Machine-learning estimates, not calculations

## β-Si3N4 [P63/m], I occupying one N site in the first coordination shell of Sc on the Si sublattice
surrogate HSE06 results
remark: shallow levels aren't counted
(+1/-1) level measured from the valence band maximum: 4.09 eV

## wurtzite AlN, Se on the N site paired with a Ni_i interstitial
estimated HSE06 results
remark: shallow levels aren't counted
thermodynamic charge transition level (0/-1) from the valence band: 5.34 eV

## fluorite CaF2, nearest-neighbor pair of a chromium atom at an interstitial site and hafnium in place of one calcium atom
ML-estimated HSE06 results
remark: shallow levels aren't counted
+3/+2 thermodynamic level (from VBM): 5.03 eV

## fluorite CeO2, one Re atom in place of a host Ce atom adjacent to the Mn_Ce substitutional defect
ML-estimated HSE06 results
remark: shallow levels aren't counted
transition level for -2/-3 relative to the VBM: 3.43 eV

## zinc-blende SiGe, nearest-neighbor pair of Br substituting for Si and a Bi atom occupying a Si site, an ordered alloy
ML-estimated HSE06 results
remark: shallow levels aren't counted
transition level above valence band (+2/+1): 0.59 eV

## Si2N2O [Cmc21], I on N's site next to Y on Si's site
ML-predicted HSE06 results
remark: shallow levels aren't counted
thermodynamic charge transition level (+1/-1) from the valence band: 4.33 eV

## 4H-SiC, Mg substituting for Si paired with interstitial N
ML-HSE06 results
remark: shallow levels aren't counted
transition level above valence band (0/-1): 1.27 eV

## monoclinic HfO2, Sr-on-Hf substitution paired with the Cr interstitial at nearest-neighbour distance
surrogate HSE06 results
remark: shallow levels aren't counted
location of ε(-2/-3) above the valence band edge: 5.34 eV

## HfZrO4 [Pc], Sr_Zr-W_Hf pair, an ordered alloy
ML-estimated HSE06 results
remark: shallow levels aren't counted
transition level for -2/-3 relative to the VBM: 5.01 eV

## zinc-blende GaAs, Cl in place of one As atom next to Hf substituting for Ga
ML-HSE06 results
remark: shallow levels aren't counted
E(+1/0) − E_VBM: 1.25 eV

## zinc-blende GaP, B at a Ga site next to a missing P atom
ML-HSE06 results
remark: shallow levels aren't counted
ε(+1/-1) referenced to the valence band edge: 1.37 eV

## alpha-Al2O3 [R-3c], Li on Al's site next to interstitial Ni
ML-estimated HSE06 results
remark: shallow levels aren't counted
transition level for 0/-1 relative to the VBM: 3.95 eV

## 2H-MoS2, Mg on Mo's site next to a vacancy of Mo
estimated HSE06 results
remark: shallow levels aren't counted
ε(-2/-3) − E_V: 1.23 eV

## α-GaN, substitutional calcium on the gallium sublattice next to a tellurium atom occupying a nitrogen site
ML-predicted HSE06 results
remark: shallow levels aren't counted
transition level above valence band (+2/+1): 0.5 eV

## indium gallium zinc oxide (InGaZnO4) [P2/m], vanadium at an interstitial site complexed with Fe on the Ga site, modeled as an ordered alloy
estimated HSE06 results
remark: shallow levels aren't counted
transition level above valence band (+3/+2): 1.12 eV

## beta-Ga2O3, La substituting for Ga with one Mn atom in place of a host Ga atom as its nearest neighbour
surrogate HSE06 results
remark: shallow levels aren't counted
location of ε(+2/+1) above the valence band edge: 0.56 eV

## zinc-blende InP, Be_In-Fe_In complex
ML-HSE06 results
remark: shallow levels aren't counted
thermodynamic 0/-1 level above the valence band: 0.21 eV

## rhombohedral LaAlO3, nearest-neighbor pair of a Ni_i interstitial and Si at an O site
ML-estimated HSE06 results
remark: shallow levels aren't counted
position of the +8/+7 level above the VBM: 1.42 eV

## hexagonal La2O3, Ge on La's site next to interstitial N
surrogate HSE06 results
remark: shallow levels aren't counted
thermodynamic charge transition level (-2/-4) from the valence band: 4.69 eV

## quartz (SiO2) [P3221], F on O's site next to interstitial Cu
surrogate HSE06 results
remark: shallow levels aren't counted
ε(+2/0) above the valence band maximum: 3.35 eV

## m-ZrO2, complex of Be at a Zr site and Ga at an O site
ML-predicted HSE06 results
remark: shallow levels aren't counted
ε(+5/+3) − E_V: 0.75 eV

## wurtzite ZnO, substitutional Ge on the Zn sublattice next to Re on the Zn site
ML-estimated HSE06 results
remark: shallow levels aren't counted
energy of the +2/+1 transition above the valence band top: 2.04 eV

## diamond-cubic Ge, nearest-neighbor pair of a Te atom occupying a Ge site and F at a Ge site
ML-HSE06 results
remark: shallow levels aren't counted
transition level above valence band (+1/0): 0.65 eV

## cubic Y2O3 [Ia-3], Cl-on-O substitution next to Al at a site normally held by Y
surrogate HSE06 results
remark: shallow levels aren't counted
thermodynamic -1/-2 level above the valence band: 5.5 eV

## c-Si, O interstitial beside Sc on the Si site
ML-estimated HSE06 results
remark: shallow levels aren't counted
+1/0 level, VBM-referenced: 0.5 eV

## h-BN [P63/mmc], N substituting for B in the first coordination shell of the Ga_N substitutional defect
ML-HSE06 results
remark: shallow levels aren't counted
transition level above valence band (-1/-2): 4.67 eV

## rutile SnO2, lithium at a tin site paired with substitutional silicon on the tin sublattice
ML-estimated HSE06 results
remark: shallow levels aren't counted
(-1/-2) level measured from the valence band maximum: 1.53 eV

## diamond, O on C's site next to Te on C's site
ML-predicted HSE06 results
remark: shallow levels aren't counted
+1/0 thermodynamic level (from VBM): 2.62 eV